Rough figures, taken from calculations and perturbed at random

approximate HSE06 gives a vacant O site beside an O vacancy in bixbyite Sc2O3 a charge-conserving binding energy for v_O(+2) + v_O(+2) → v_O–v_O(+4) of -0.76 eV.
approximate HSE06 predicts that a Mg atom occupying a Zn site next to a Si_Ga substitution in InGaZnO4 (P2/m) (an ordered alloy) has a complex binding energy with E_F at the conduction band's bottom of -0.15 eV.
approximate HSE06 predicts that a complex of a F atom occupying an O site and Y replacing a La atom in hexagonal La2O3 has a charge-conserving binding energy for F_O(-1) + Y_La(0) → F_O–Y_La(-1) of 0.2 eV.
approximate HSE06 predicts that a C_N substitution next to O substituting for N in wurtzite GaN (P63mc) has a pair binding energy (C_N(-1) + O_N(+1) → C_N–O_N(0)) of 0.5 eV.